Machine-learning estimates, not calculations

- P63/mmc MnSb(10-10) on I41md TaAs(101): surrogate r2SCAN+rVV10 work of separation per unit area 2.02 J/m²
- Pnma Pd3B(110) on Fm-3m Rh(100): surrogate r2SCAN+rVV10 work of separation per unit area 4.28 J/m²
- P213 CoSi(110) on P4/mmm MnIr(110): surrogate r2SCAN+rVV10 work of separation per unit area 3.99 J/m²
- W(100) [Im-3m] with a FeB(001) [Pnma] overlayer: surrogate r2SCAN+rVV10 work of separation per unit area 4.58 J/m²
- AgTaF6(001) [P42/mcm] with a LaSb(100) [Fm-3m] overlayer: surrogate r2SCAN+rVV10 (remark: this method failed a lab check: work of separation) work of separation per unit area 1.01 J/m²
- Ta2Ni(211) [I4/mcm] with a NiGe(101) [Pnma] overlayer: surrogate r2SCAN+rVV10 work of separation per unit area 4.16 J/m²
- Fm-3m TaC(100) on Cmc21 MoP2(010): surrogate r2SCAN+rVV10 work of separation per unit area 1.44 J/m²
- KLaTe2(0001) [R-3m] with a SrCaGe(001) [Pnma] overlayer: surrogate r2SCAN+rVV10 work of separation per unit area 0.65 J/m²
- CaCO3(10−14) with a CuAu(101) overlayer: surrogate r2SCAN+rVV10 (remark: this method failed a lab check: a work of adhesion's change between two substrates) interface separation energy 0.64 J/m²
- I4/mmm Mn2Au(110) on Aea2 Si2CN4(100): surrogate r2SCAN+rVV10 (remark: this method failed a lab check: work of separation) work of separation per unit area 1.47 J/m²
- TiAl-terminated Ti3AlC(111) with an Al(111) overlayer: surrogate r2SCAN+rVV10 (remark: this method has passed no lab check, and failed one on pairs that react) interface separation energy 3.23 J/m²
- P6222 TaGe2(10-10) on R-3c Ni3C(01-12): surrogate r2SCAN+rVV10 work of separation per unit area 4.03 J/m²
- ZnS(110) [F-43m] with a KMgF3(110) [Pm-3m] overlayer: surrogate r2SCAN+rVV10 work of separation per unit area 0.8 J/m²
- LiI(110) [Fm-3m] with a Ni3S2(10-11) [R32] overlayer: surrogate r2SCAN+rVV10 (remark: this method failed a lab check: work of separation) work of separation per unit area 0.34 J/m²
- BAs(110) [F-43m] with a BaZnF4(010) [Cmc21] overlayer: surrogate r2SCAN+rVV10 work of separation per unit area 0.35 J/m²
- SrCl2(110) [Fm-3m] with a LiI(110) [Fm-3m] overlayer: surrogate r2SCAN+rVV10 work of separation per unit area 0.35 J/m²